Surrogate-model predictions

According to ML-r2SCAN+rVV10, Li2CeP2(10-11) [P-3m1] on top of RbYS2(10-11) [R-3m] has a work of separation of 0.86 J/m².